Estimates for ideal, clean interfaces

{"compound": "PtGe2(010)/BaSrTi2O6(110) [perovskite (100)] junction", "method": "ML-r2SCAN+rVV10", "remark": "this method failed a lab check: work of separation", "work of separation [J/m²]": 1.11}
{"compound": "P21/m TaS3(10-1) on I41/a CaZnF4(101)", "method": "ML-r2SCAN+rVV10", "remark": "this method failed a lab check: work of separation", "work of separation [J/m²]": 0.34}
{"compound": "Cu3Al(100)/Mg3Sb2(0001) junction", "method": "ML-r2SCAN+rVV10", "remark": "this method failed a lab check: work of separation", "work of separation [J/m²]": 1.33}
{"compound": "TaAs(101)/V3Ge(111) junction", "method": "ML-r2SCAN+rVV10", "work of separation [J/m²]": 3.89}
{"compound": "P63/mmc CrSb(0001) on P4/mcc TaTe4(100)", "method": "ML-r2SCAN+rVV10", "work of separation [J/m²]": 1.33}
{"compound": "Sb2Te(0001)/Sn2S3(001) junction", "method": "ML-r2SCAN+rVV10", "remark": "this method failed a lab check: work of separation", "work of separation [J/m²]": 0.26}
{"compound": "Ti(0001) on a BaWO4(101) substrate", "method": "ML-r2SCAN+rVV10", "remark": "this method failed a lab check: a work of adhesion's change between two substrates", "work of separation [J/m²]": 1}
{"compound": "Fe(111)/Ti2AlC(0001) junction", "method": "ML-r2SCAN+rVV10", "work of separation [J/m²]": 4.18}
{"compound": "CoGe(001)/InGaN2(100) [wurtzite (11-20)] junction", "method": "ML-r2SCAN+rVV10", "remark": "this method failed a lab check: work of separation", "work of separation [J/m²]": 2.52}
{"compound": "ScB2(0001)/ZrTe5(010) junction", "method": "ML-r2SCAN+rVV10", "work of separation [J/m²]": 1.85}
{"compound": "InAs(100)/AgGaSe2(101) junction", "method": "ML-r2SCAN+rVV10", "work of separation [J/m²]": 0.83}
{"compound": "Pm-3m HfRu(110) on Pm-3m KTaO3(110)", "method": "ML-r2SCAN+rVV10", "remark": "this method failed a lab check: work of separation", "work of separation [J/m²]": 2.16}
{"compound": "Co2B(101)/SrTe(100) junction", "method": "ML-r2SCAN+rVV10", "remark": "this method failed a lab check: work of separation", "work of separation [J/m²]": 1.13}
{"compound": "Fd-3m Ge(111) on Fm-3m HgF2(111)", "method": "ML-r2SCAN+rVV10", "work of separation [J/m²]": 1.73}
{"compound": "Ra(110)/MgBe2N2(0001) junction", "method": "ML-r2SCAN+rVV10", "remark": "this method failed a lab check: work of separation", "work of separation [J/m²]": 0.46}
{"compound": "Tl(0001) on a Co-terminated CoSi(111) substrate", "method": "ML-r2SCAN+rVV10", "remark": "this method has passed no lab check, and failed one on pairs that react", "work of separation [J/m²]": 1.52}
{"compound": "P4/nmm ZrSiSe(001) on R-3c InF3(10-14)", "method": "ML-r2SCAN+rVV10", "remark": "this method failed a lab check: work of separation", "work of separation [J/m²]": 0.59}
{"compound": "P63/mmc Ti2AlC(0001) on Pm-3n Nb3Ge(110)", "method": "ML-r2SCAN+rVV10", "work of separation [J/m²]": 4.2}
{"compound": "YSe(100)/ScSb(100) junction", "method": "ML-r2SCAN+rVV10", "work of separation [J/m²]": 1.41}
{"compound": "P42/mnm RuO2(110) on Pa-3 PdSb2(110)", "method": "ML-r2SCAN+rVV10", "work of separation [J/m²]": 1.63}
{"compound": "TaSi2(10-11)/Ni3Ge(100) junction", "method": "ML-r2SCAN+rVV10", "work of separation [J/m²]": 5.46}
{"compound": "Ni(100)/SrNbO3(010) junction", "method": "ML-r2SCAN+rVV10", "work of separation [J/m²]": 2.8}
{"compound": "Re(0001)/rock-salt NbN(100) junction", "method": "ML-r2SCAN+rVV10", "work of separation [J/m²]": 3.35}
{"compound": "Cmce CoGe2(110) on I4mm Pb2ZrTiO6(110) [perovskite (100)]", "method": "ML-r2SCAN+rVV10", "remark": "this method failed a lab check: work of separation", "work of separation [J/m²]": 1.39}
{"compound": "Ta2C(10-10)/Ag3Sn(001) junction", "method": "ML-r2SCAN+rVV10", "work of separation [J/m²]": 3.44}
{"compound": "Ti3O(0001)/BeO(10-10) junction", "method": "ML-r2SCAN+rVV10", "remark": "this method failed a lab check: work of separation", "work of separation [J/m²]": 1.98}
{"compound": "Ru(0001) on a LaPO4(001) substrate", "method": "ML-r2SCAN+rVV10", "remark": "this method failed a lab check: a work of adhesion's change between two substrates", "work of separation [J/m²]": 0.96}
{"compound": "Yb(100)/Pm(0001) junction", "method": "ML-r2SCAN+rVV10", "work of separation [J/m²]": 1.72}
{"compound": "V2GaC(0001)/Pd3S(001) junction", "method": "ML-r2SCAN+rVV10", "work of separation [J/m²]": 4.06}
{"compound": "NbP(001)/NaBr(100) junction", "method": "ML-r2SCAN+rVV10", "remark": "this method failed a lab check: work of separation", "work of separation [J/m²]": 0.66}
{"compound": "CrB(010)/cubic CsPbBr3(100) junction", "method": "ML-r2SCAN+rVV10", "remark": "this method failed a lab check: work of separation", "work of separation [J/m²]": 1.21}
{"compound": "cubic PbTiO3(110)/SiO2(100) [P4_12_12] junction", "method": "ML-r2SCAN+rVV10", "work of separation [J/m²]": 2.75}